Formula & Functional & Result \\
\hline
Sn(100) in contact with In$_{2}$O$_{3}$(0001) (corundum type) & ML-r²SCAN+rVV10 with HSE06 band edges & electron barrier -0.5 eV \\
amorphous (SiO$_{2}$)$_{0.601}$(La$_{2}$O$_{3}$)$_{0.301}$(Ta$_{2}$O$_{5}$)$_{0.098}$ & an ML model of a learned potential & density 5.0 g/cm³ \\